Estimated by a model fitted to DFT

formula; symmetry; system; functional; remark; result
theta-Al2O3; C2/m; F at an interstitial site as a nearest neighbour of interstitial Fe; ML-estimated HSE06; shallow levels aren't counted; location of ε(+1/0) above the valence band edge 2.79 eV
rock-salt MgO; -; Cd on Mg's site next to interstitial Co; ML-estimated HSE06; -; binding energy (positive if they attract) (Cd_Mg(0) + Co_i(+3) → Cd_Mg–Co_i(+3)) 0.21 eV